Rough figures, taken from calculations and perturbed at random.

Applied to the arsenic dopant replacing silicon at film site 4, next to 4 Co and 1 Si atoms, in sample 2 of an amorphous Co$_{0.50}$Si$_{0.50}$ contact to silicon, approximate r²SCAN (VASP, unrelaxed) gives the ΔΦ$_{Bn}$ as 0.03 eV.
The approximate r²SCAN with HSE06 band edges prediction for the n-type Schottky barrier height of the AlGaN$_2$(000$\bar{1}$)/Y$_2$In interface (remark: this method failed its lab check) is 2.4 eV.
Note that the approximate r2SCAN (+/0) level relative to the valence band maximum for the $\mathrm{V_{Ca}}$–$\mathrm{F_{i}}$ pair in fluorite calcium fluoride (remark: the host may rearrange around v_Ca–F_i(+1)) is 0.0 eV.
For the E$_b$ (($\mathrm{V_{Hf}}$-$\mathrm{V_{O}}$)[0] from $\mathrm{V_{Hf}}$[2−] + $\mathrm{V_{O}}$[2+], positive = bound) of the $\mathrm{V_{Hf}}$–$\mathrm{V_{O}}$ pair in zircon-type hafnium silicate, approximate r2SCAN yields about 3.18 eV.
Going by approximate r2SCAN, the migration barrier ΔE$_m$ in all three dimensions (upper limit) for diffusion of interstitial Zn in lanthanum oxide (#164, hexagonal, charge state +2) (remark: The lowest form's or the saddle's largest moves, in the smaller cell and then in HSE06, add up to over 0.8 Å, so HSE06's value is less sure) should be 1.7 eV.
Approximate r2SCAN | the $\mathrm{Hf_{Al}}$–$\mathrm{Si_{Al}}$ pair in rhombohedral lanthanum aluminate | lowest calculated energy vs. the NN pair (charge +2, separation 5.37 Å) | 0.21 eV
The approximate HSE06 result for the E$_b$ (neutral pair from neutral constituents, positive = bound) of Ga on Zr's site next to La on Zr's site in monoclinic ZrO2 (P21/c) (remark: the host may rearrange around Ga_Zr–La_Zr(0)) is 2.18 eV.
Note on Be substituting for Al or In at the In$_{0.5}$Al$_{0.5}$As/InP(001) interface (1.43×10¹⁴ cm⁻²): impurity segregation energy (interface minus bulk InP) with approximate r2SCAN is about -0.2 eV.
For reference, the approximate r2SCAN highest saddle-point energy for solute jumps for Co migration by the vacancy mechanism in Ag (Fm-3m, fcc, on Ag's site, paired with a vacancy of Ag) is about 0.3 eV.
